{"compound": "Cd3Eu3Na6KF22", "space_group": "P4mm, no. 99", "method": "ML-r²SCAN and HSE06", "refractive index": 1.452}
{"compound": "PbCr2TeO8", "space_group": "R3m, no. 160", "method": "ML-r²SCAN+U", "isochoric specific heat at 298 K [J/(g K)]": 0.389}
{"compound": "Ag4Au3Sr", "space_group": "P4/mmm, no. 123", "method": "ML-DFT-r2SCAN", "remark": "probably metallic, and in good metals electrons carry most of the heat", "minimum lattice thermal conductivity [W/(m K)]": 0.412}
{"compound": "Al6Rh3Sr2", "space_group": "P-62m, no. 189", "method": "ML-DFT-r2SCAN", "highest plasma frequency [eV]": 4.84}
{"compound": "Ga6CoSr", "space_group": "P4/mmm, no. 123", "method": "ML-DFT-r2SCAN", "elastic constant (C33) [GPa]": 132}
{"compound": "SrLaGe3Pt3", "space_group": "P63/mmc, no. 194", "method": "ML-DFT-r2SCAN", "isochoric specific heat at 298 K [J/(g K)]": 0.189}
{"compound": "GaPt2Hf", "space_group": "Cmcm, no. 63", "method": "ML-DFT-r2SCAN", "transverse sound speed [km/s]": 2.17}
{"compound": "SnSe3", "space_group": "P4/mmm", "method": "ML-r²SCAN+rVV10", "transverse sound speed [km/s]": 1.76}
{"compound": "copper(II) metaphosphate (CuP2O6)", "space_group": "P-1, no. 2", "method": "ML-DFT-HSE06", "refractive index": 1.621}
{"compound": "Zn10Mg3Gd3La3", "space_group": "C2/m, no. 12", "method": "ML-DFT-r2SCAN", "transverse sound speed [km/s]": 2.15}
{"compound": "KNa3Ge6O8", "space_group": "P-1", "system": "(112) surface", "method": "ML-DFT-r2SCAN", "estimated gap at face [eV]": 1.99}
{"compound": "Fe2Cu4SiRhO8", "space_group": "Pm", "system": "at 300 K", "method": "ML-DFT-r2SCAN", "lattice thermal conductivity (c) [W/(m K)]": 9.9}
{"compound": "Al2Zn3S6", "space_group": "C2, no. 5", "method": "ML-HSEsol", "volume [Å³/atom]": 20.2}
{"compound": "CoNiCuS4", "space_group": "Imma, no. 74", "method": "ML-DFT-r2SCAN", "sunlight absorbed by an opaque piece [%]": 53.7}
{"compound": "Ho2Ti2CoPt2O12", "space_group": "I-4", "method": "ML-r²SCAN+U", "Debye temperature [K]": 443}
{"compound": "BiRh2La2", "space_group": "P4/mbm, no. 127", "method": "ML-DFT-r2SCAN", "unscreened plasma energy of free electrons [eV]": 3.46}